Machine-learning estimates, not calculations

Crystal & Theory & Remark & Interface separation energy [J m⁻²] \\
\hline
rhombohedral Sb(0001)/tetragonal CuGaS$_2$(110) & estimated r2SCAN+rVV10 & this method failed a lab check: work of separation & 0.37 \\
rhombohedral Bi(01$\bar{1}$2)/fcc Pd(100) & estimated r2SCAN+rVV10 & - & 2.7 \\